# Properties predicted by machine learning for materials that may not exist (not first-principles results)

With ML-r2SCAN+rVV10, we obtain for MnCsAs [P4/nmm, tetragonal] (at 300 K) a four phonon percent of heat carrying phonons scattering of 9.2.